Neural-network predictions for real and hypothetical materials (not calculations).

According to ML-r2SCAN+rVV10, RuAl(110) on MgSiN2(010) (β-NaFeO2 structure) (remark: this method failed a lab check) has a work of separation of 2.1 J/m².
At the ML-DFT-r2SCAN level, Tl₃FeO [P6₃/mmc] shows a plasma frequency of 3.0 eV.
According to ML-DFT-r2SCAN, Cs₂MgNb₂Zn₃O₁₀ [C2/c] has a shear modulus of 34 GPa.
At the ML-r2SCAN+rVV10, averaged at 300 K level, ScTaO4 [P2/c] shows a mean hole mass of 3.0 mₑ.
According to ML-r2SCAN+rVV10, a (010)-oriented Li₃BBi₂ surface [Ibam] has a work function of 3.6 eV.
At the ML-r2SCAN+rVV10 level, the Rh(001)–WC-terminated W₂C(110) interface (remark: this method failed a lab check) shows a work of separation of 5.1 J/m².
At the ML-r2SCAN+rVV10 with HSE06 band edges level, monolayer antimonene on Co(10-10) (remark: this method failed a lab check) shows an electron barrier of 0.9 eV.
According to ML-DFT-r2SCAN, Dy₂CO [I4₁/amd] has a bulk modulus of 149 GPa.